Estimated by a model fitted to DFT

Pm-3n Nb3Au(110) on I4/mmm SrO2(001) was studied in ML-estimated r²SCAN+rVV10 (remark: this method failed a lab check: work of separation), where its ideal work of separation (W_sep) equals 6.7 J m⁻².

Within ML-estimated r²SCAN+rVV10, the tetragonal AlInP2(100) [zincblende (110)]/orthorhombic HfGeTe4(010) interface is found to have an ideal work of separation (W_sep) of 0.37 J m⁻².

the trigonal Ta2C(01-11)/cubic TiRu(110) interface was studied in ML-estimated r²SCAN+rVV10, where its ideal work of separation (W_sep) equals 4.17 J m⁻².

the hexagonal Cd(10-11)/cubic LiI(100) interface was studied in ML-estimated r²SCAN+rVV10 (remark: this method failed a lab check: work of separation), where its ideal work of separation (W_sep) equals 0.31 J m⁻².

Within ML-estimated r²SCAN+rVV10, P63/mmc NiSb(0001) on Pm-3m TiIr3(110) is found to have an ideal work of separation (W_sep) of 4.25 J m⁻².

Pnnm NiSb2(010) on R-3c CaCO3(10-14) was studied in ML-estimated r²SCAN+rVV10 (remark: this method failed a lab check: work of separation), where its ideal work of separation (W_sep) equals 0.32 J m⁻².

the monoclinic Lu2SiO5(10-1)/cubic ScNiBi(110) interface was studied in ML-estimated r²SCAN+rVV10, where its ideal work of separation (W_sep) equals 1.03 J m⁻².

the rock-salt InTe(110)/rhombohedral CuInO2(01-12) interface was studied in ML-estimated r²SCAN+rVV10 (remark: this method failed a lab check: work of separation), where its ideal work of separation (W_sep) equals 0.87 J m⁻².

Within ML-estimated r²SCAN+rVV10, Pmc21 AlGaN2(100) [wurtzite (11-20)] on Fm-3m ZrO2(110) is found to have an ideal work of separation (W_sep) of 2.05 J m⁻².

Within ML-estimated r²SCAN+rVV10, the orthorhombic Ag2SiO3(011)/hexagonal BaAgP(10-12) interface is found to have an ideal work of separation (W_sep) of 2.15 J m⁻².

Within ML-estimated r²SCAN+rVV10, Ba(110) on Ti-ended Ti2AlC(0001) (211 MAX structure) (remark: this method has passed no lab check, and failed one on pairs that react) is found to have a separation work of 1.8 J m⁻².

Within ML-estimated r²SCAN+rVV10, the orthorhombic perovskite SrRuO3(010)/hexagonal Zr5Al3C(10-10) interface is found to have an ideal work of separation (W_sep) of 4.39 J m⁻².

Fm-3m Cs2PbCl6(111) on Fd-3m Si(111) was studied in ML-estimated r²SCAN+rVV10, where its ideal work of separation (W_sep) equals 1.93 J m⁻².

the hexagonal Mo2GaC(0001)/tetragonal CdAs2(100) interface was studied in ML-estimated r²SCAN+rVV10 (remark: this method failed a lab check: work of separation), where its ideal work of separation (W_sep) equals 2.64 J m⁻².

the hexagonal MgTe(10-10)/trigonal HfSe2(0001) interface was studied in ML-estimated r²SCAN+rVV10, where its ideal work of separation (W_sep) equals 0.22 J m⁻².

Within ML-estimated r²SCAN+rVV10, the tetragonal MoO2(100)/β-TeO3(01-12) interface (remark: this method failed a lab check: work of separation) is found to have an ideal work of separation (W_sep) of 2.87 J m⁻².

the wurtzite-type AlN(10−10)–Cu(001) interface was studied in ML-estimated r²SCAN+rVV10 (remark: this method failed its lab check), where its separation work equals 2.24 J m⁻².

Within ML-estimated r²SCAN+rVV10, the bcc Na(110)/monoclinic MnPS3(001) interface (remark: this method failed a lab check: work of separation) is found to have an ideal work of separation (W_sep) of 0.69 J m⁻².

Within ML-estimated r²SCAN+rVV10, Fm-3m Ar(110) on P-3m1 Li2CeP2(0001) is found to have an ideal work of separation (W_sep) of 0.11 J m⁻².

Within ML-estimated r²SCAN+rVV10, the α-Th(111)/TaN(10-11) (P-62m) interface is found to have an ideal work of separation (W_sep) of 3.34 J m⁻².

the cubic YB12(110)/hexagonal ScB2(10-11) interface was studied in ML-estimated r²SCAN+rVV10, where its ideal work of separation (W_sep) equals 3.76 J m⁻².

C2/m Pt3Si(10-1) on Pnma HfSi(001) was studied in ML-estimated r²SCAN+rVV10, where its ideal work of separation (W_sep) equals 3.75 J m⁻².

Within ML-estimated r²SCAN+rVV10, P213 CoSi(110) on Pbcn MgTe2O5(001) (remark: this method failed a lab check: work of separation) is found to have an ideal work of separation (W_sep) of 0.95 J m⁻².

the face-centered cubic Ag(110)/orthorhombic Ba2ZnSb2(110) interface was studied in ML-estimated r²SCAN+rVV10 (remark: this method failed a lab check: work of separation), where its ideal work of separation (W_sep) equals 1.12 J m⁻².